CuAg4(001) surface (I4/mmm, No. 139); ML-DFT-r2SCAN; E_surf: 0.97 J m-2